A fitted model's guesses for materials that may not exist (not first-principles results)

Sr4Ca2Ni3N6 (#15)
functional: ML-r²SCAN
net spin moment: 0.001 μB/atom

AgSbSe3 (#5)
functional: ML-r²SCAN+rVV10
net spin moment: 0.000 μB/atom